In place of calculations or measurements, all entries below give a machine-learned model's estimate of what the named method would yield. Some random noise has been added.

Modelling a C–Sr defect pair (C_i–Sr_Al) in AlAs with surrogate DFT-HSE06, one finds that the binding energy of the complex (positive = bound) for neutral pair from neutral constituents is 1.7 eV.
For Cr on Ga's site next to O on Sb's site in zinc-blende GaSb (F-43m), the complex binding energy for neutral defects (energy released on pairing) expected from surrogate DFT-HSE06 is 0.91 eV.
Method: surrogate DFT-HSE06; property: binding energy for neutral pair from neutral constituents (positive = bound); structure: the (Va_S + Zn_i) complex in molybdenite (molybdenum disulphide) (P63/mmc, #194); value: about 2.2 eV.
Estimated binding energy (positive if they attract) (between neutral defects) for the Fe-Fe pair (Fe_i–Fe_i) in zinc-blende GaP (surrogate DFT-HSE06): 1.8 eV.
Surrogate DFT-HSE06 binding energy of the complex (energy cost of separating the pair) for neutral defects for a B_i-Cr_i pair in m-HfO2: 1.1 eV.
Q: What is the surrogate DFT-HSE06 complex binding energy for neutral pair from neutral constituents (positive if bound) for the H-Ta pair (H_{i}–Ta_{Be}) in wurtzite BeO (P6_3mc)? A: 1.5 eV.
Surrogate DFT-HSE06 puts the binding energy of the complex (isolated defects minus complex) for neutral defects for V_Ga–Au_Zn in Ga1 In1 O4 Zn1 (P2/m, no. 10, ordered alloy phase) at 2.08 eV.
In the surrogate DFT-HSE06 description of H on O's site next to Te on O's site in α-quartz SiO2 (P3221), the binding energy E_b (neutral pair from neutral constituents, positive = bound) is 0.3 eV.
